Values estimated by a neural network for possibly hypothetical materials (not first-principles results):

Q: What does ML-r2SCAN meta-GGA give for the (001) surface of ErBi2O4F [P4/mmm] (from the bulk band edges) (remark: 4f levels left out)?
A: The IP is 6.12 eV.

Task: estimate the ML model of the study of adsorption in HSE06 (starting from r²SCAN's structures) result for the (001) surface of LiGeAsTe [C2/m].
Answer: energy of adsorption of HCOO from the Heyd–Scuseria–Ernzerhof (HSE06) functional -0.86 eV